# ML estimates for materials that may not exist

C14H13CuN2O6P [P-1], (01-1) surface, from the bulk band edges / ML-hybrid DFT (HSE06) / ionization potential: 6.67 eV
AlZn<sub>4</sub>Au<sub>3</sub>Ca<sub>2</sub> [P-4m2] / ML-DFT (r2SCAN) / modulus of elasticity in shear: 16.8 GPa
Zr<sub>3</sub>Cd<sub>2</sub>O<sub>8</sub> [C2/m] / ML-GW (G0W0 from r2SCAN) / predicted band gap: 5.17 eV
amorphous Ge28As12S60 / ML-r2SCAN+D3 (remark: a learned potential made the glass) / ΔE<sub>form</sub>: -0.21 eV per atom